Estimated by a model fitted to DFT

Si-I, defect pair of substitutional Au and interstitial Cl | ML-predicted HSE06 | binding energy E$_{b}$ for Au$_{\mathrm{Si}}$ (q = 0) + Cl$_{\mathrm{i}}$ (q = +1) -> (Au$_{\mathrm{Si}}$–Cl$_{\mathrm{i}}$) (q = +1) (> 0 is attractive) 0.85 eV
HfSiO$_{4}$ (I4$_{1}$/amd), defect pair of a Ga atom occupying a Si lattice site and a Te atom occupying an O lattice site | ML-estimated HSE06 | binding energy E$_{b}$ for p-type limit, E$_{F}$ = E$_{v}$ (> 0 is attractive) 3.13 eV